Output of a DFT surrogate (not calculations).

Calculations on ZnSe(110) (F$\bar{4}$3m) on a LaBO$_{3}$(101) (Pnma) substrate with ML-r2SCAN+rVV10 with HSE06 band edges yield a valence band offset (ZnSe relative to LaBO$_{3}$) of 2.12 eV.